# Surrogate-model predictions (not first-principles results)

ML-r2SCAN+rVV10 run on glassy AlMgSiOx (Al:Mg:Si = 66:24:10) (remark: a learned potential made the glass) finished: mass per unit volume = 3.00 g/cm³
ML-r2SCAN+rVV10 run on glassy GaAlMgOx (Ga:Al:Mg = 52:31:17) (remark: a learned potential made the glass) finished: mass per unit volume = 4.24 g/cm³